# Values estimated by a neural network for real and hypothetical materials (not simulated directly)

Q: What does ML-r2SCAN give for amorphous Mo56Zr26Ti18 (remark: a learned potential made the glass)?
A: The formation energy is 0.17 eV atom⁻¹.

Task: estimate the ML-r2SCAN result for a-Ca60Ti29Si11 (at.%) (remark: a learned potential made the glass).
Answer: formation energy 0.06 eV atom⁻¹

Q: What does ML-r2SCAN+rVV10 give for melt-quenched amorphous (ZrO2)0.505(SiO2)0.464(La2O3)0.031 (remark: a learned potential made the glass)?
A: The formation energy is -3.34 eV atom⁻¹.

Q: What does ML-r2SCAN+rVV10 give for melt-quenched amorphous Al0.76Y0.19Hf0.05O1.017N0.339 (remark: a learned potential made the glass)?
A: The formation energy is -2.85 eV atom⁻¹.